Estimated by a model fitted to DFT

Q: What does ML-estimated hybrid DFT (HSE06) give for Cr in an interstitial position next to Na in an interstitial position in α-quartz silica (P3<sub>2</sub>21, #154) (remark: shallow levels aren't counted)?
A: The double donor level (2+/1+) above E<sub>v</sub> is 3.46 eV.

Task: estimate the surrogate DFT (r2SCAN) result for migration of the Ga<sub>O</sub>–V<sub>O</sub> pair in tetragonal zirconia (-1 charge state).
Answer: migration barrier 2.92 eV

Q: What does ML-estimated hybrid DFT (HSE06) give for N incorporated on the F sublattice next to a vacancy on the Ca sublattice in calcium fluoride (Fm-3m, #225)?
A: The association energy (neutral defects, energy released on pairing) is 5.45 eV.

Q: What does estimated hybrid DFT (HSE06) give for P migration by the vacancy mechanism in HfSiO4 (I41/amd) (zircon-type, on O's site, paired with a vacancy of O, charge -1)?
A: The migration barrier is 4.2 eV.

Task: estimate the ML-predicted hybrid DFT (HSE06) result for I on O's site next to Zr on Hf's site in monoclinic HfO2 (P21/c) (remark: shallow levels aren't counted).
Answer: double acceptor level (1-/2-) above E<sub>v</sub> 5.53 eV

Q: What does ML-estimated hybrid DFT (HSE06) give for N on C's site next to interstitial K in C (Fd-3m)?
A: The association energy (neutral defects, energy released on pairing) is 3.38 eV.

Q: What does surrogate hybrid DFT (HSE06) give for migration of the H<sub>Si</sub>–V<sub>Si</sub> pair in 4H-silicon carbide (-1 charge state)?
A: The migration barrier is 5.22 eV.

Q: What does ML-estimated hybrid DFT (HSE06) give for Si incorporated on the Al sublattice next to Sn incorporated on the Al sublattice in α-alumina (remark: shallow levels aren't counted)?
A: The transition level (0/2-) above E<sub>v</sub> is 6.89 eV.